# Values estimated by a neural network for possibly hypothetical materials (not first-principles results)

ML-RPBE predicts that a (10-10)-oriented surface of hexagonal GaNb₄SiC₂ (P-6m2) has an energy of hydrogen adsorption with the revised Perdew–Burke–Ernzerhof (RPBE) functional of -0.32 eV.
ML-DFT-r2SCAN predicts that CaCo2Ni2Al5 (P42/mmc) has a bulk modulus K of 110 GPa.